Ti11Pd21 (P4/mmm) / ML-r2SCAN / vibrational contribution to the free energy at 600 K -166 meV/atom
rhombohedral Li₃Ag₃W₂O₆F₆ (R-3) / ML-r2SCAN / vibrational contribution to the free energy at 600 K -92 meV/atom
BaErCuSe3 (Cmcm) / ML-r2SCAN+rVV10 / vibrational contribution to the free energy at 600 K -204 meV/atom
Sr2Ag2TeSF2 (P4mm) / ML-r2SCAN / vibrational contribution to the free energy at 600 K -190 meV/atom
monoclinic Tl₂Sc₄O₇ (C2/m) / ML-r2SCAN / vibrational contribution to the free energy at 600 K -82 meV/atom
orthorhombic SrLi₂HO₃F (Fdd2) / ML-r2SCAN / vibrational contribution to the free energy at 600 K -13 meV/atom
hexagonal ScInSO₅ (P-62c) / ML-r2SCAN / vibrational contribution to the free energy at 600 K -50 meV/atom
LaInSe3 (Pnma) / ML-r2SCAN / vibrational contribution to the free energy at 600 K -203 meV/atom
orthorhombic BaCaMgAs₂ (Cmc2₁) / ML-r2SCAN+rVV10 / vibrational contribution to the free energy at 600 K -173 meV/atom
monoclinic MnCu₄RuF₁₆ (P2₁/c) / ML-r2SCAN / vibrational contribution to the free energy at 600 K -86 meV/atom
hexagonal Mg₂Fe₃O₈ (P6₃mc) / ML-r2SCAN+U / vibrational contribution to the free energy at 600 K -19 meV/atom
monoclinic Ca₂AlPtO₆ (P2₁/c) / ML-r2SCAN+U / vibrational contribution to the free energy at 600 K -37 meV/atom
RbSr3Be3(BO3)3Br4 (R3m) / ML-r2SCAN / vibrational contribution to the free energy at 600 K -53 meV/atom
monoclinic Zr(AsO₄)F (C2/m) / ML-r2SCAN / vibrational contribution to the free energy at 600 K -37 meV/atom
BaCo2Ni2 (I4/mmm) / ML-r2SCAN / vibrational contribution to the free energy at 600 K -170 meV/atom
cubic Zr₅Mo₅N₁₂ (Fm-3m) / ML-r2SCAN / vibrational contribution to the free energy at 600 K -40 meV/atom